Compound; Space group; Theory; Result
Ba4As2Se; I-42d; ML-r²SCANh; estimated minimum vertical gap between the valence and conduction bands 1.9 eV
Sm3CoGeS7; P6_3; ML-r²SCAN shifted to the HSE06 gap; optical absorption edge at 10 μm⁻¹ (direct transitions only) 3.0 eV
Ba2CuGe5IrPd3; F-43m; ML-DFT (r2SCAN); Im ε_inter at ħω = 2 eV 11
Sc3TaMn8Ga20; Pm; ML-DFT (r2SCAN); density of states at the Fermi level 0.40 per eV per atom